- tetragonal Y$_{2}$Te in I4/mmm: ML-r2SCAN magnetization M 0.001 Bohr magnetons per atom
- CsPb2Te(CO3)F in R3m: ML-HSEsol magnetization M 0.000 Bohr magnetons per atom
- monoclinic In$_{2}$AlCrTe$_{6}$ in C2/c: ML-r2SCAN+rVV10 magnetization M 0.001 Bohr magnetons per atom
- orthorhombic UNbLa$_{3}$ in Pnma: ML-r2SCAN magnetization M 0.001 Bohr magnetons per atom